Surrogate-model predictions

Task: estimate the ML-predicted r2SCAN+rVV10 result for ZrMo2(111) (Fd-3m) grown on MgAg(100) (Pm-3m).
Answer: work of separation 3.1 J/m^2

Task: estimate the ML-predicted r2SCAN+rVV10 result for LuIr2(110) (Fd-3m) grown on Pd2Si(10-10) (P-62m).
Answer: work of separation 3.9 J/m^2

Task: estimate the ML-predicted r2SCAN+rVV10 result for Ta5Si3(211) (I4/mcm) grown on TbZn(110) (Pm-3m).
Answer: work of separation 3 J/m^2

Task: estimate the ML-predicted r2SCAN+rVV10 result for P42/mnm TaO2(100) on Pm-3m CoGa(110).
Answer: work of separation 1.2 J/m^2